formula & space group & case & theory & surface energy [J/m2] \\
\hline
Mg$_{2}$B (10-10) surface & P6$_{3}$/mmc, hexagonal & - & ML-r²SCAN & 0.94 \\
CuRhSnS$_{4}$ (011) surface & Imma, orthorhombic & - & ML-r2SCAN+rVV10 & 0.85 \\
ZrMn$_{4}$Ge$_{6}$ (133) surface & Fmm2, orthorhombic & - & ML-r²SCAN & 1.07 \\
La$_{5}$PtAu$_{2}$ (100) surface & Pbam, orthorhombic & - & ML-r2SCAN+rVV10 & 0.97 \\
HfZr$_{2}$Nb$_{3}$Fe$_{3}$ (010) surface & Cmmm, orthorhombic & - & ML-DFT-LDA & 2.25 \\
In$_{2}$GaF$_{5}$ (110) surface & C2/c, monoclinic & - & ML-r2SCAN+rVV10 & 0.25 \\
CaCu (010) surface & Cmcm, orthorhombic & - & ML-r²SCAN & 0.49 \\
SbAsSe3 & P21/c & (001) surface & ML-r²SCAN & 0.10 \\